# Approximate values from a learned model (not calculations)

ZrSnHgSb2As2 [#146]
functional: ML-GW (G0W0@HSE06)
estimated VBM–CBM gap: 0.36 eV

CsAg2AsO4 [#121]
functional: ML-DFT-HSE06
estimated VBM–CBM gap: 2.19 eV

Ce2TiO6 [Immm]
functional: ML-DD-r2SCANH with spin-orbit coupling
estimated VBM–CBM gap: 3.36 eV

SrCaTiO4 [#4]
functional: ML-DFT-HSE06
estimated VBM–CBM gap: 4.11 eV